Neural-network predictions for known or invented materials (not calculations)

We ran ML-r2SCAN+rVV10 on monolayer α-In2Se3 (tetrahedral In down) on TaS2 and found that its unrelaxed work of separation is 0.25 J/m².
When the (0001) surface of Ca2Zn12Pt5 (R-3m, #166) is calculated with ML-RPBE, the adsorption energy of O by RPBE is -0.41 eV.